formula  symmetry  theory  result
Ba2Sn3  Immm  ML-r2SCAN+rVV10, from the Fermi surface  directionally averaged Drude plasma energy 3.29 eV
YMo5  Cmmm  ML-r2SCAN  intraband plasma frequency 5.25 eV
LaSc2Ni4Ge4  Immm  ML-r2SCAN  intraband plasma frequency 2.70 eV
Mg2U3MnPd10S24  I-4m2  ML-r2SCAN  intraband plasma frequency 0.97 eV
MnPd2Au  P4/mmm  ML-r2SCAN  intraband plasma frequency 5.44 eV
YZnIn  P63/mmc  ML-r2SCAN  intraband plasma frequency 4.17 eV
Co2RhSi  F-43m  ML-r2SCAN  intraband plasma frequency 5.42 eV
BaZnSn4  Cmcm  ML-r2SCAN  intraband plasma frequency 4.54 eV
Au4Ru3Pd  Pmm2  ML-r2SCAN  intraband plasma frequency 4.25 eV
Ca8Ag3Pd  P4/nmm  ML-r2SCAN  intraband plasma frequency 3.40 eV
MnCu3SiAu4  P-6  ML-r2SCAN  intraband plasma frequency 4.87 eV
ZrTa2B2  Amm2  ML-r2SCAN  intraband plasma frequency 5.03 eV
Mg4Sc4Bi2Sb  R3m  ML-r2SCAN  intraband plasma frequency 2.39 eV
YPt6Ga  P4/mmm  ML-r2SCAN  intraband plasma frequency 4.17 eV
Mg4Zr3Ta6Ga8  P31m  ML-r2SCAN  intraband plasma frequency 2.02 eV
PdHf3S6  R-3  ML-r2SCAN  intraband plasma frequency 1.08 eV